Machine-learning estimates, not calculations

Within ML-r²SCAN+rVV10, Fm-3m Rh(111) on Fm-3m La(111) is found to have an ideal work of separation of 4.38 J/m^2.

Within ML-r²SCAN+rVV10, I-42m Cu2CdGeTe4(110) on R-3m Ca2AsI(10-14) is found to have an ideal work of separation of 0.66 J/m^2.

Within ML-r²SCAN+rVV10, cubic CsAu (110) with a trigonal Mg3Nb6O11 (11-20) overlayer is found to have an ideal work of separation of 1 J/m^2.

Within ML-r²SCAN+rVV10, cubic V3Ge (100) with a tetragonal TiAl3 (001) overlayer is found to have an ideal work of separation of 3.63 J/m^2.

InSe (0001) (P-6m2) with a hexagonal PtSb (10-11) overlayer was studied in ML-r²SCAN+rVV10 (remark: this method failed a lab check: work of separation), where its ideal work of separation equals 0.52 J/m^2.

Within ML-r²SCAN+rVV10, a film of Ce (001) on LiGaO2 (010) (remark: this method failed a lab check: a work of adhesion's change between two substrates) is found to have an ideal work of separation of 2.36 J/m^2.

I41/amd TiO2(101) on Fm-3m KI(100) was studied in ML-r²SCAN+rVV10, where its ideal work of separation equals 0.47 J/m^2.

a film of Cu (111) on Sr-terminated SrVO3 (001) was studied in ML-r²SCAN+rVV10 (remark: this method has passed no lab check, and failed one on pairs that react), where its ideal work of separation equals 1.04 J/m^2.

Within ML-r²SCAN+rVV10, cubic TmMg (110) with a tetragonal Zr2Ni (110) overlayer is found to have an ideal work of separation of 2.79 J/m^2.

tetragonal K2MgH4 (001) with a CsCl-type PrHg (111) overlayer was studied in ML-r²SCAN+rVV10 (remark: this method failed a lab check: work of separation), where its ideal work of separation equals 0.52 J/m^2.

Within ML-r²SCAN+rVV10, orthorhombic Ru4Si3 (001) with a hexagonal Ta2AlC (0001) overlayer is found to have an ideal work of separation of 5.28 J/m^2.

Ce(111) on Si3N4(0001) (β-silicon nitride structure) was studied in ML-r²SCAN+rVV10 (remark: this method failed its lab check), where its ideal work of separation equals 2.83 J/m^2.

Within ML-r²SCAN+rVV10, WC-type ZrTe (10-11) with a fluorite-type PtIn2 (110) overlayer is found to have an ideal work of separation of 1.93 J/m^2.

orthorhombic CaH2 (001) with a hexagonal Be (10-10) overlayer was studied in ML-r²SCAN+rVV10 (remark: this method failed a lab check: work of separation), where its ideal work of separation equals 1.3 J/m^2.

Within ML-r²SCAN+rVV10, hexagonal SrAg5 (10-10) with an orthorhombic Cu2GeTe3 (121) overlayer is found to have an ideal work of separation of 1.65 J/m^2.

I4/mcm V5Si3(100) on Fm-3m LuN(100) was studied in ML-r²SCAN+rVV10 (remark: this method failed a lab check: work of separation), where its ideal work of separation equals 3.94 J/m^2.

Within ML-r²SCAN+rVV10, P6/mmm TaB2(10-11) on Fd-3m LaRu2(110) is found to have an ideal work of separation of 3.84 J/m^2.

I4/mmm NbGa3(112) on Pnma Ru2Si(010) was studied in ML-r²SCAN+rVV10, where its ideal work of separation equals 3.69 J/m^2.

Within ML-r²SCAN+rVV10, trigonal TiTe2 (0001) with a hexagonal NbB2 (0001) overlayer is found to have an ideal work of separation of 1.96 J/m^2.

Fm-3m Co(100) on Pm-3m Ba3SnO(110) was studied in ML-r²SCAN+rVV10, where its ideal work of separation equals 0.95 J/m^2.

Within ML-r²SCAN+rVV10, cubic ScPtSb (100) with a trirutile MgSb2O6 (001) overlayer is found to have an ideal work of separation of 3.36 J/m^2.

Within ML-r²SCAN+rVV10, orthorhombic Ca2Ge (001) with a trigonal TiS2 (0001) overlayer is found to have an ideal work of separation of 1.39 J/m^2.

a film of Zn (0001) on ScN (001) was studied in ML-r²SCAN+rVV10 (remark: this method failed its lab check), where its ideal work of separation equals 1.1 J/m^2.

layered antiperovskite Na4OI2 (001) with an orthorhombic Pd3B (001) overlayer was studied in ML-r²SCAN+rVV10 (remark: this method failed a lab check: work of separation), where its ideal work of separation equals 0.61 J/m^2.

Within ML-r²SCAN+rVV10, tetragonal ZrO2 (001) with a tetragonal CaMoO4 (001) overlayer is found to have an ideal work of separation of 1.68 J/m^2.

trigonal BaMg2As2 (0001) with a tetragonal MnIr (112) overlayer was studied in ML-r²SCAN+rVV10 (remark: this method failed a lab check: work of separation), where its ideal work of separation equals 2.27 J/m^2.

orthorhombic MgGeN2 (100) with a fcc Cu (111) overlayer was studied in ML-r²SCAN+rVV10 (remark: this method failed a lab check: work of separation), where its ideal work of separation equals 1.99 J/m^2.

cubic C (110) with a monoclinic BaBiO3 (111) overlayer was studied in ML-r²SCAN+rVV10, where its ideal work of separation equals 2.39 J/m^2.

Within ML-r²SCAN+rVV10, a film of Pt3Sn (111) on Hf-terminated HfB2 (0001) (remark: this method has passed no lab check, and failed one on pairs that react) is found to have an ideal work of separation of 5.07 J/m^2.

hexagonal NbN (10-10) with a bcc Nb (110) overlayer was studied in ML-r²SCAN+rVV10, where its ideal work of separation equals 4.12 J/m^2.

Within ML-r²SCAN+rVV10, a film of K (110) on MgCO3 (10−14) (remark: this method failed a lab check: a work of adhesion's change between two substrates) is found to have an ideal work of separation of 0.53 J/m^2.

Within ML-r²SCAN+rVV10, cubic GaSb (110) with an orthorhombic Y3TaO7 (100) overlayer is found to have an ideal work of separation of 0.59 J/m^2.